Estimates for ideal, clean interfaces

- Cmce Ga(001) grown on Pm-3n Nb3Sn(111): estimated r2SCAN+rVV10 work of separation 3.75 J/m²
- Im-3m Fe(111) on P-3m1 Ge2As2Te5(0001): estimated r2SCAN+rVV10 (remark: this method failed a lab check: work of separation) work of separation 2.28 J/m²
- Cmce Ga(111) grown on Pm-3m ErMg(110): estimated r2SCAN+rVV10 work of separation 2.43 J/m²
- I4/mmm Gd2BiO2(101) grown on Fd-3m YRh2(100): estimated r2SCAN+rVV10 work of separation 2.35 J/m²
- I-42d CuBSe2(110) grown on R-3m RbLaO2(0001): estimated r2SCAN+rVV10 work of separation 0.28 J/m²
- C2 BaTi2O5(10-1) grown on P4mm PbTiO3(100): estimated r2SCAN+rVV10 work of separation 1.66 J/m²
- Fd-3m Ge(110) grown on P-3m1 Ba3MgNb2O9(11-20): estimated r2SCAN+rVV10 work of separation 1.08 J/m²
- P63/mmc MoS2(0001) grown on I41/amd ScVO4(101): estimated r2SCAN+rVV10 work of separation 0.39 J/m²
- Fm-3m TaN(100) on Pmmn RuB2(001): estimated r2SCAN+rVV10 work of separation 3.27 J/m²
- I41/amd YSi2(001) grown on P4/nmm PrOI(001): estimated r2SCAN+rVV10 (remark: this method failed a lab check: work of separation) work of separation 0.31 J/m²
- Im-3m Mo(111) grown on R-3m RbYS2(10-14): estimated r2SCAN+rVV10 (remark: this method failed a lab check: work of separation) work of separation 1.39 J/m²
- R32 Ni3S2(21-31) grown on P42/mnm MoO2(100): estimated r2SCAN+rVV10 work of separation 0.41 J/m²
- P63/mmc ScAl3C3(0001) grown on Fm-3m CaO(100): estimated r2SCAN+rVV10 work of separation 1.47 J/m²
- P-3m1 Ni2In3(10-10) grown on Pmmn TaNi3(001): estimated r2SCAN+rVV10 work of separation 3.79 J/m²
- R-3m NiCl2(0001) grown on I4/mmm SnF4(001): estimated r2SCAN+rVV10 work of separation 0.14 J/m²
- R-3m CaCN2(01-12) grown on R-3 MnTiO3(0001): estimated r2SCAN+rVV10 work of separation 0.93 J/m²
- P63/mmc Ti2GaC(0001) grown on R-3c Al2O3(0001): estimated r2SCAN+rVV10 (remark: this method failed a lab check: work of separation) work of separation 2.01 J/m²
- Pm-3m NdZn(110) grown on I-42d AgGaTe2(110): estimated r2SCAN+rVV10 (remark: this method failed a lab check: work of separation) work of separation 1.57 J/m²
- Cmc21 MoP2(111) on R-3m RbTmS2(10-14): estimated r2SCAN+rVV10 (remark: this method failed a lab check: work of separation) work of separation 0.91 J/m²
- Fd-3m PrMg2(110) on I4/m Ba2CaWO6(112): estimated r2SCAN+rVV10 (remark: this method failed a lab check: work of separation) work of separation 2.07 J/m²
- P42/mnm CoGa3(100) grown on Pm-3m TiTc(110): estimated r2SCAN+rVV10 work of separation 3.7 J/m²
- Pm-3m PaIr3(100) grown on Pm-3m UO3(110): estimated r2SCAN+rVV10 (remark: this method failed a lab check: work of separation) work of separation 2.71 J/m²
- I4/mmm Ba2HfS4(001) grown on R-3c AlF3(10-14): estimated r2SCAN+rVV10 work of separation 0.46 J/m²
- Fm-3m ZrB12(110) on R-3m CaCN2(01-12): estimated r2SCAN+rVV10 (remark: this method failed a lab check: work of separation) work of separation 1.48 J/m²